Properties predicted by machine learning for real and hypothetical materials (not calculations):

According to ML-r²SCAN with HSE06's shift, amorphous La54In31Si15 oxide (remark: a learned potential made the glass; this method failed a lab check) has an estimated band gap energy by the Tauc method of 4.19 eV. At the ML-r²SCAN with HSE06's shift level, a-Te0.48As0.34Ta0.1Sb0.08 (remark: a learned potential made the glass; this method failed a lab check) shows an estimated band gap energy by the Tauc method of 0.79 eV.